Predictions of a model fitted to DFT:

When SnTiAg2S4 [Pmn2_1] (temperature: 300) is calculated with ML-r2SCAN, the directionally averaged lattice thermal conductivity κl at 300 K for a monoisotopic composition (Peierls–Boltzmann equation, r2SCAN) is 0.5 W m-1 K-1.
When C13H10INO4 [P-1] (at 300 K) is calculated with ML-r2SCAN, the kL (no isotope scattering) is 1.4 W m-1 K-1.
When SrMgHf2O6 [R-3] is calculated with ML-r2SCAN, the directionally averaged lattice thermal conductivity κl at 300 K for a monoisotopic composition (Peierls–Boltzmann equation, r2SCAN) is 6 W m-1 K-1.
When MgSi11C11 [P3m1] (temperature: 300) is calculated with ML-r2SCAN, the directionally averaged lattice thermal conductivity κl at 300 K for a monoisotopic composition (Peierls–Boltzmann equation, r2SCAN) is 149 W m-1 K-1.
When Cd3Be2Ca10Sb10 [P-62c] (temperature: 300) is calculated with ML-r2SCAN+rVV10, the directionally averaged lattice thermal conductivity κl at 300 K for a monoisotopic composition (Peierls–Boltzmann equation, r2SCAN) is 1.4 W m-1 K-1.
When Ta4Bi7Au8SeO28 [Cmmm] (at 300 K) is calculated with ML-r2SCAN, the kL (no isotope scattering) is 2.3 W m-1 K-1.
When Pd(PF6)2 [P-1] (at 300 K) is calculated with ML-r2SCAN+rVV10, the kL (no isotope scattering) is 1.4 W m-1 K-1.
When LaLi3S3 [R-3] (300 K) is calculated with ML-r2SCAN, the kL (no isotope scattering) is 3.0 W m-1 K-1.